Approximate values from a learned model for real and hypothetical materials (not first-principles results).

| crystal | symmetry | system | method | remark | result |
|---|---|---|---|---|---|
| Ca7HoS2ICl12 | P21 | - | ML-r²SCAN+rVV10 | 4f levels left out | estimated band gap 4.2 eV |
| LaZn5/diamond(110) metal-semiconductor junction | - | - | ML-r²SCAN with HSE06 band edges | this method failed a lab check | ΦBn 4.2 eV |
| La3NaO6 | P2/m | - | ML-r2SCAN | - | static dielectric constant 18 |
| Ta2Se/ML Sb2Te3 contact | - | - | ML-r²SCAN+rVV10 with HSE06 band edges | this method failed a lab check | ΦBn -0.3 eV |
| PdZnF6 | #148 | S_F | ML-HSE06 | further charges may be stable | E(+/0) - E_VBM 1.8 eV |
| Al5GaIn5ScTeS17 | #1 | Be_Al | an ML model of the study of a defect (r²SCAN, against HSE06's band edges, with one trapped carrier's self-interaction removed) | further charges may be stable | defect formation energy E_f (EF at midgap, most favorable chemical potentials) 0.8 eV |
| tetragonal perovskite NbSrO3 | #140 | - | ML-r2SCAN | - | bulk modulus 182 GPa |
| HfSiS/ML GaSe contact | - | - | ML-r²SCAN+rVV10 | - | unrelaxed W_sep 0.3 J/m^2 |
| CaZn3Fe4P4O18 | Pm | - | ML-r²SCAN+U | - | electron band mass 0.5 m0 |
| Ag13Cd2AlTe3Se2 | #10 | - | ML-HSE06 | - | estimated band gap 0.0 eV |
| CdSc2Hf2YN3(112) surface | #123 | - | ML-r2SCAN | - | specific surface energy 1.7 J/m^2 |
| antimony-selenium glass (25 at.% Sb and 75 at.% Se) | - | - | ML-r²SCAN+rVV10 | a learned potential made the glass | energy of formation ΔEf -0.1 eV per atom |